Surrogate-model predictions

According to ML-predicted r2SCAN, the -1 state of the La_Mg–V_Mg complex in MgO (rock-salt) has a kinetic barrier to long-range diffusion of 2.92 eV.
According to ML-estimated r2SCAN, diffusing Au interstitials in the +2 charge state in fluorite CaF2 has a diffusion barrier of 1.93 eV.
At the estimated HSE06 level, the +3 state of P on As moving with a neighbouring V_As in zinc-blende AlAs shows a long-range migration barrier of 2.14 eV.
According to ML-estimated r2SCAN, the interstitial Ca atom, q = +2 in BAs (space group F-43m) (zinc-blende) has a migration barrier of 1.94 eV.